# Predictions of a model fitted to DFT for real and hypothetical materials

Compound & Space group & Case & Theory & Result \\
\hline
Sm$_4$SbP$_3$Ru$_4$O$_4$ & P4/nmm, #129 & - & ML-r²SCAN & interband part of Im ε(ω) at a photon energy of 0.75 eV 4.9 \\
Pt$_4$GaLa$_7$ & Cm, #8 & - & ML-r²SCAN & atomization energy per atom with SOC 5.1 eV/atom \\
W5Ir6 & P63/mcm & - & ML-r²SCAN & universal elastic anisotropy (A$_U$) 0.08 \\
hexagonal Ga₃Ni₆TcTiY₅ & No. 189 & - & ML-r²SCAN & volume 18 Å^3/atom \\
AcBa$_2$NaS$_4$ & P2/m, #10 & - & ML-r²SCAN & r2SCAN band gap without spin-orbit coupling 2.2 eV \\
Al$_2$IrPdCa & P4/nmm, #129 & - & ML-r²SCAN & atomization energy per atom with SOC 4.8 eV/atom \\
DyYO3 & P21 & at 300 K & ML-r²SCAN & percentage contribution of four-phonon processes to the scattering of heat-carrying phonons 4.7 \\
NaPbLiSe$_3$ & Cmcm, #63 & - & ML-r²SCAN+rVV10 and r²SCAN & e⁻ polaron binding energy 23 meV \\